| Compound | Space group | Theory | Highest phonon frequency [cm-1] |
|---|---|---|---|
| Ti₂ZrCaO₇ | P1̄ | ML-r2SCAN+U | 857 |
| Nb₂BaO₆ | C2/m | ML-DFT-r2SCAN | 885 |